Estimated by a model fitted to DFT

According to ML-HSE06, an extra Cr atom between lattice sites in the first coordination shell of Sr substituting for Si in α-quartz SiO2 (remark: shallow levels aren't counted) has a location of ε(+2/+1) above the valence band edge of 0.66 eV.

At the ML-estimated HSE06 level, Lu on the Hf site next to S in place of one O atom in hafnon, HfSiO4 (remark: shallow levels aren't counted) shows a transition level above valence band (-1/-2) of 7.23 eV.

At the ML-estimated HSE06 level, the P_O substitutional defect as a nearest neighbour of one P atom in place of a host Zr atom in monoclinic ZrO2 (remark: shallow levels aren't counted) shows a transition level below conduction band (+6/+4) of 3.35 eV.

At the ML-HSE06 level, La on C's site next to interstitial Cr in 3C-SiC shows a binding energy (positive if they attract) (La_C(0) + Cr_i(+1) → La_C–Cr_i(+1)) of 1.72 eV.

According to ML-estimated HSE06, the B_Hf-Y_Hf complex in monoclinic HfO2 has a reaction energy gain for B_Hf(+1) + Y_Hf(0) → B_Hf–Y_Hf(+1) of 1.5 eV.

According to estimated HSE06, the first-neighbour pair formed by one C atom in place of a host Zn atom and Ag substituting for Zn in wurtzite ZnO has a binding energy, neutral complex from neutral partners of 2.4 eV.

According to ML-HSE06, the Al_La-Nb_La complex in hexagonal La2O3 has a binding energy for E_F pinned at the conduction band's bottom of 0.06 eV.

According to ML-HSE06, the 1NN complex of one Ga atom in place of a host Ge atom with a single W atom replacing Ge in germanium has an energy gain upon Ga_Ge(-1) + W_Ge(+2) → Ga_Ge–W_Ge(+1) of 0.82 eV.

At the ML-HSE06 level, the Be_In-Co_i complex in zinc-blende InP shows a Fermi-level-dependent binding energy at the conduction band's bottom of 0.59 eV.

At the surrogate HSE06 level, the Al-on-Cu substitution paired with a single Si atom replacing O at nearest-neighbour distance in cuprite (Cu2O) shows a reaction energy gain for Al_Cu(0) + Si_O(0) → Al_Cu–Si_O(0) of 0.16 eV.

According to surrogate HSE06, an extra, interstitial N atom beside a Ca atom occupying a Ga site in beta-Ga2O3 (C2/m) (remark: shallow levels aren't counted) has a E(+1/0) − E_VBM of 1.78 eV.

According to ML-HSE06, the Nb_Ge-Ti_Ge complex in hexagonal GeO2 has a neutral-state association energy of 0.21 eV.